Estimates from a network trained on simulations for known or invented materials:

Task: estimate the ML-r2SCAN+rVV10 result for amorphous Zr68Si17La10Al5 oxide (remark: a learned potential made the glass).
Answer: elastic modulus (E) 118 GPa

Q: What does ML-r2SCAN+rVV10 give for amorphous Ge44As16Se35Te5 (remark: a learned potential made the glass)?
A: The ΔE_form is 0.0 eV/atom.

Q: What does ML-r2SCAN+rVV10 give for amorphous In0.48Zn0.45Ge0.07O1.31 (remark: a learned potential made the glass)?
A: The elastic modulus (E) is 100 GPa.

Task: estimate the ML-r2SCAN+rVV10 result for a film of β-MoTe2(001) on tetragonal CuInS2(110) (remark: this method failed a lab check).
Answer: work per unit area to separate the interface into two free surfaces 0.3 J/m²